BaTiO3(100) [P4mm]/SiO2(10-11) [P3_221] stack, fit 3 by ML-r2SCAN+rVV10 with HSE06 band edges -> valence band discontinuity ΔE_v (positive if higher in BaTiO3) 1.76 eV
Sr2Ta2O7(010) [Cmcm]/Bi2OS2(001) [P4/nmm] stack by ML-r2SCAN+rVV10 with HSE06 band edges -> valence band discontinuity ΔE_v (positive if higher in Sr2Ta2O7) -2.27 eV
LaGaO3(110) [Pnma]/La4Ti3O12(10-14) [R-3] stack by ML-r2SCAN+rVV10 with HSE06 band edges -> valence band discontinuity ΔE_v (positive if higher in LaGaO3) -0.25 eV
CdCN2(01-12) [R-3m]/Sr3SiO(010) [Pnma] stack, fit 2 by ML-r2SCAN+rVV10 with HSE06 band edges -> valence band discontinuity ΔE_v (positive if higher in CdCN2) -2.29 eV